Output of a DFT surrogate for materials that may not exist:

[ML-r²SCAN] Ti4GaSe4S4 in #216: m_h* = 4.9 m_0
[ML-r2SCAN+rVV10 with HSE06 band edges] lanthanum aluminate (11−20) covered by thallium (0001): n-SBH = 1.27 eV
[ML-r²SCAN] IrAlYS6 in #163 (remark: without LO-TO splitting): ω_max(Γ) = 432 1/cm
[ML-r2SCAN+rVV10] Sr(001) on Ta2Si(101) (CuAl2 structure) (remark: this method failed a lab check): reversible work per unit area to separate the interface into two free surfaces = 1.82 J m⁻²